| compound | symmetry | functional | linear spin-splitting coefficient of the conduction band [eV Å] |
|---|---|---|---|
| K$_4$O$_4$Po | No. 2 | ML-r²SCAN + SOC | 0.0000 |
| Cl$_6$NaRb$_2$Sc | No. 225 | ML-r²SCAN + SOC | 0.0000 |
| Mg$_3$NSb | No. 53 | ML-r²SCAN + SOC | 0.0000 |
| BeC$_2$Si$_2$ | No. 160 | ML-r²SCAN + SOC | 0.0138 |
| Cu$_2$MnO$_4$ | No. 57 | ML-r²SCAN + SOC | 0.0000 |
| RbDy2H3CF6 | R-3c | ML-r²SCAN + SOC | 0.0000 |
| Cl$_8$CsLaMg$_2$ | No. 148 | ML-r²SCAN + SOC | 0.0000 |
| C11H16ISO2 | P-1 | ML-r²SCAN + SOC | 0.0000 |
| N$_{16}$NiPt$_7$ | No. 148 | ML-r²SCAN + SOC | 0.0000 |
| PbIrF5 | C2/c | ML-r²SCAN + SOC | 0.0000 |
| SrBiO3 | R3 | ML-r²SCAN + SOC | 0.1019 |
| C$_6$H$_9$IN$_4$O | No. 2 | ML-r²SCAN + SOC | 0.0000 |
| Rb2SrTaO3N | P31m | ML-r²SCAN + SOC | 0.0644 |
| CsO$_{12}$P$_3$Th$_2$ | No. 15 | ML-r²SCAN + SOC | 0.0000 |
| C$_{28}$Mg$_{26}$N$_4$S$_4$ | No. 2 | ML-r²SCAN + SOC | 0.0000 |
| H$_2$ILaO$_2$ | No. 11 | ML-r²SCAN + SOC | 0.0000 |
| O$_4$TiV | No. 39 | ML-r²SCAN + SOC | 0.0117 |
| HKO$_5$Si$_2$ | No. 62 | ML-r²SCAN + SOC | 0.0000 |
| Ca$_4$N$_4$Si | No. 2 | ML-r²SCAN + SOC | 0.0000 |
| In2BAs3O12 | P63/m | ML-r²SCAN + SOC | 0.0000 |
| C$_{28}$H$_{26}$N$_4$S$_4$ | No. 2 | ML-r²SCAN + SOC | 0.0000 |
| Na$_4$S$_8$SbSc$_3$ | No. 166 | ML-r²SCAN + SOC | 0.0000 |
| C$_2$H$_4$Na$_2$N$_2$O$_5$ | No. 14 | ML-r²SCAN + SOC | 0.0000 |
| B$_2$CaH$_8$ | No. 53 | ML-r²SCAN + SOC | 0.0000 |